Rough figures, taken from calculations and perturbed at random.

Approximate DFT (r2SCAN) predicts the three-dimensional migration energy for Be hopping between interstitial positions in diamond-cubic C (Fd-3m, 2+ charge state) to be about 1.18 eV.
[approximate hybrid DFT (HSE06)] The three-dimensional migration energy for V_B-mediated Ge_B diffusion in zinc-blende BAs (F-43m, 2- charge state) is 4.3 eV.
Next is Sb hopping between interstitial positions in ordered ferroelectric Hf0.5Zr0.5O2 (Pc, 1- charge state) (remark: In r2SCAN a form with the displaced host atom further from the guest, or the host further rearranged, lies up to 0.4 eV below the lowest compact form), where approximate hybrid DFT (HSE06) puts the barrier to migration in the [0 0 1] direction at about 1.3 eV.
The approximate DFT (r2SCAN) prediction for the three-dimensional migration energy of Cr hopping between interstitial positions in zinc-blende AlAs (F-43m, 1+ charge state, unpaired electrons: 5) is 1.02 eV.
The value we adopt for the approximate hybrid DFT (HSE06) barrier to migration in the [0 1 0] direction of La hopping between interstitial positions in β-Ga2O3 (C2/m, 3+ charge state) (remark: r2SCAN's barrier changed by +0.32 eV from the smaller supercell to the larger, so it may not be converged in the cell's size; In r2SCAN a form with the displaced host atom further from the guest, or the host further rearranged, lies up to 0.8 eV below the lowest compact form; The r2SCAN search in 90 sites also met a path whose top is at only about 1.1 eV) is 1.80 eV.
With exchange and correlation described by approximate DFT (r2SCAN), the three-dimensional migration energy for V_Au-mediated Sn_Au diffusion in fcc Au (Fm-3m) is about 0.5 eV.
Density functional theory with approximate hybrid DFT (HSE06) puts the migration energy in the (1 0 0) plane for Pd hopping between interstitial positions in monoclinic HfO2 (P21/c, neutral charge state) at 2.4 eV.
System: N hopping between interstitial positions in diamond-cubic Ge (Fd-3m, 1+ charge state) (remark: The final single points moved r2SCAN's barrier by -0.13 eV, so it depends on the k-points, or on which electronic state a run finds); functional: approximate DFT (r2SCAN); three-dimensional migration energy: about 0.45 eV.
For As migration by the interstitial mechanism in LiTaO3 (R3c, rhombohedral, charge +5) (remark: The lowest form's or the saddle's largest moves, in the smaller cell and then in HSE06, add up to over 0.8 Å, so HSE06's value is less sure), the approximate DFT (r2SCAN) three-dimensional migration energy is about 3.31 eV.
In this work, the three-dimensional migration energy for Li hopping between interstitial positions in zinc-blende CdTe (F-43m, 1+ charge state) at the approximate DFT (r2SCAN) level is about 0.29 eV.
Turning to V_Ta-mediated Zn_Ta diffusion in rock-salt TaC (Fm-3m) (remark: The lowest form has the vacancy as far from the guest as the definition allows, so they may repel, and be kept together only by the definition), the approximate DFT (r2SCAN) three-dimensional migration energy amounts to about 4.60 eV.
